{"compound": "interface of gallium arsenide with Zn0.8125Cd0.1875S0.1875Se0.8125 on a (110) GaAs substrate", "method": "ML-HSE06 + SOC", "remark": "this method failed a lab check", "conduction band offset Ec(Zn0.8125Cd0.1875S0.1875Se0.8125) − Ec(GaAs) [eV]": -0.09}